Rough figures, taken from calculations and perturbed at random

Formula; Space group; Case; Theory; Remark; Result
monoclinic HfO2; -; lithium interstitial beside lutetium replacing a hafnium atom; approximate HSE06; -; complex binding energy for total charge +1 -0.06 eV
4H-SiC; -; Mg on Si's site next to Mg on Si's site; approximate HSE06; Mg_Si–Mg_Si can rearrange into a lower defect; 0/-1 ionization level above the VBM 0.44 eV
sapphire (Al2O3); -; germanium substituting for aluminum paired with a zinc atom occupying an aluminum site; approximate HSE06; -; neutral binding energy 5.55 eV
Si; Fd-3m; migration of interstitial chlorine, diamond-cubic, charge +1; approximate r2SCAN; "The program warned of excitonic_instability at the lowest form or on the highest hop, so an electronic state may not be the lowest; At the highest saddle the closed shell isn't the lowest electronic state"; migration barrier (in all three dimensions) 2.31 eV
La2O3; -; mobile interstitial Cl, q = -1, hexagonal; approximate HSE06; In r2SCAN a form with the displaced host atom further from the guest, or the host further rearranged, lies up to 0.4 eV below the lowest compact form; migration barrier (within the (0 0 1) plane) 0.56 eV
beta-Ga2O3; -; In_Ga-Si_Ga complex; approximate HSE06; -; binding energy in the neutral charge state 0.21 eV
Cu; Fm-3m; interstitial O atoms, fcc; approximate r2SCAN; -; migration barrier (in all three dimensions) 0.34 eV
bixbyite In2O3; -; complex of C replacing an O atom and a Hf atom occupying an In site; approximate HSE06; "the host may rearrange around C_O–Hf_In(+5); C_O–Hf_In(+5) may not be converged; C_O–Hf_In(+2) has rearranged away from the named sites"; transition level above valence band (+5/+2) 2.13 eV
rhombohedral LaAlO3; -; Hf atom occupying an Al site paired with a missing La atom; approximate HSE06; "the host may rearrange around Hf_Al–v_La(+2); a lower state of Hf_Al–v_La(+2) may be missing; the host may rearrange around Hf_Al–v_La(0)"; E(+2/0) − E_VBM 0.18 eV
ZrSiO4; I41/amd; La on the Zr sublattice paired with a single Y atom replacing Zr at nearest-neighbour distance; approximate HSE06; -; CBM-referenced depth of ε(0/-1) 5.89 eV
monoclinic ZrO2; P21/c; complex of one Hf atom in place of a host Zr atom and an interstitial F atom at nearest-neighbour separation; approximate HSE06; Hf_Zr–F_i can rearrange into a lower defect; depth of the 0/-1 level below the CBM 3.97 eV
GeO2; P3121; migration of interstitial Li, α-quartz, charge +1; approximate r2SCAN; -; rate-limiting migration barrier (along [0 0 1]) 0.35 eV
zinc-blende InP; -; O atom occupying a P site paired with Se replacing a P atom; approximate HSE06; the host may rearrange around O_P–Se_P(0); energy gain upon O_P(0) + Se_P(+1) + e⁻ → O_P–Se_P(0) 0.12 eV
wurtzite AlN; P63mc; substitutional Si on the Al sublattice beside substitutional B on the Al sublattice; approximate HSE06; -; binding energy associated with B_Al(0) + Si_Al(-1) → B_Al–Si_Al(-1) 0.94 eV
diamond; -; arsenic at a carbon site next to a S_C substitution; approximate HSE06; "As_C–S_C(0) has rearranged away from the named sites; the host may rearrange around As_C–S_C(0)"; binding energy with pair and constituents neutral 2.64 eV
orthorhombic Si2N2O; -; O_N substitution beside a N_O substitution; approximate HSE06; -; binding energy (positive if they attract) (N_O(-1) + O_N(-1) → N_O–O_N(-2)) 0.68 eV
CdTe; F-43m; Na_i in the +1 charge state, zinc-blende; approximate r2SCAN; -; activation energy for migration (in all three dimensions) 1.04 eV
HfZrO4; Pc; Sc-on-Hf substitution and Al at a site normally held by Zr on neighbouring sites, an ordered alloy; approximate HSE06; Al_Zr–Sc_Hf can rearrange into a lower defect; binding energy for Al_Zr(-1) + Sc_Hf(-1) → Al_Zr–Sc_Hf(-2) -0.36 eV
anatase TiO2; -; O vacancy paired with Mg at a site normally held by Ti at nearest-neighbour distance; approximate HSE06; -; E_B (neutral) 5.56 eV
wurtzite GaN; -; Mg occupying one Ga site in the first coordination shell of B at a site normally held by Ga; approximate HSE06; -; 0/-1 ionization level above the VBM 0.28 eV
crystalline InGaZnO4, with Ga and Zn ordered in rows; -; vacancy on the In sublattice paired with a vacancy left by a missing O atom at nearest-neighbour distance; approximate HSE06; -; binding energy (positive if they attract) (Fermi level at the conduction band's bottom) 1.8 eV
c-BN; -; complex of O occupying one N site and the O_N substitutional defect at nearest-neighbour separation; approximate HSE06; -; binding energy (Fermi level at the valence band's top) -1.04 eV
GaP; F-43m; As interstitial, q = -1, zinc-blende; approximate r2SCAN; -; migration barrier (in all three dimensions) 1.24 eV
β-Si3N4; -; Ti_Si-V_Si complex; approximate HSE06; "the host may rearrange around Ti_Si–v_Si(-1); the host may rearrange around Ti_Si–v_Si(-2); Ti_Si–v_Si can rearrange into a lower defect"; -1/-2 level, VBM-referenced 1.69 eV